Throughout this document, values are a machine-learned model's estimates of what the named functional would produce, not calculations or measurements. Some random noise has been added.

This section concerns the 1NN complex of the Li-on-W substitution with vanadium at a site normally held by W in monolayer WSe2, whose binding energy (energy released when two neutral defects form a neutral pair) in ML-predicted HSE06 is 0.7 eV.
If ML-predicted HSE06 is used for B substituting for Hf and a single C interstitial on neighbouring sites in monoclinic HfO2, the resulting neutral-state binding energy is about 3.4 eV.
The neutral binding energy (referenced to the two isolated neutral defects, positive if pairing is favoured) obtained with ML-predicted HSE06 for the nearest-neighbour configuration of Cl on the N sublattice and a single Nb interstitial in wurtzite AlN is -0.05 eV.
The table lists the ML-predicted HSE06 pair dissociation energy (energy needed to split the neutral pair into isolated neutral defects) for one Bi atom in place of a host O atom in the first coordination shell of a single Co atom replacing Ti in tetragonal SrTiO3 as 1.63 eV.
ML-predicted HSE06 | a pair of adjacent defects in 4H-SiC comprising one Pt atom in place of a host Si atom and interstitial Cu | neutral-pair binding energy | 2.9 eV
For the binding energy (neutral pair relative to its separate neutral parts, positive if bound) of the S-on-O substitution with one Ni atom in an interstitial position as its nearest neighbour in rutile GeO2, ML-predicted HSE06 yields 0.8 eV.
In the case of Pt at an interstitial site directly beside S at a site normally held by O in In2O3, the neutral complex binding energy from ML-predicted HSE06 is 0.8 eV.
ML-predicted HSE06 binding energy (cost of moving the two defects far apart, all species neutral) for Ca at a site normally held by Zr adjacent to Sc at an interstitial site in monoclinic ZrO2: about 6.73 eV.
With the ML-predicted HSE06 functional, the pair stabilization energy (energy saved by combining two neutral defects into a neutral complex) for a complex of the Te_O substitutional defect and Nb occupying one Si site at nearest-neighbour separation in zircon, ZrSiO4 works out to 0.3 eV.
Based on ML-predicted HSE06, the binding energy (drop in energy from two distant neutral defects to one neutral pair) for a complex of La substituting for Cd and substitutional P on the Te site at nearest-neighbour separation in zinc-blende CdTe is estimated at 1.4 eV.
ML-predicted HSE06 neutral binding energy (referenced to the two isolated neutral defects, positive if pairing is favoured) for a pair of adjacent defects in BAs (F-43m) comprising one Pd atom in place of a host B atom and Se occupying one As site: 0.9 eV.
Here the pair stabilization energy (energy saved by combining two neutral defects into a neutral complex) for one Sn atom in place of a host C atom in the first coordination shell of O at an interstitial site in diamond is given by ML-predicted HSE06 as about 1.29 eV.
For a defect pair in zinc-blende CdTe with interstitial Li next to the O_i defect, the ML-predicted HSE06 neutral-pair binding energy (positive when the pair is more stable than its separate neutral parts) is 1.4 eV.
Property: association energy (energy released on pairing, with all species neutral); system: S substituting for P as a nearest neighbour of the Be-on-Ga substitution in zinc-blende GaP; ML-predicted HSE06 value: 2.2 eV.
Based on ML-predicted HSE06, the neutral-pair binding energy (positive when the pair is more stable than its separate neutral parts) for the nearest-neighbour configuration of the S-on-P substitution and interstitial Sc in zinc-blende InP is estimated at about 0.1 eV.
With the ML-predicted HSE06 functional, the defect-pair binding energy (all species neutral, positive for attraction) for the nearest-neighbour configuration of Ni at an interstitial site and substitutional Cr in C (Fd-3m) works out to about 4.6 eV.
Checked the ML-predicted HSE06 neutral binding energy (referenced to the two isolated neutral defects, positive if pairing is favoured) for monolayer MoTe2 with the Sr_Te substitutional defect sitting right next to substitutional S on the Mo site and got about 1.62 eV.
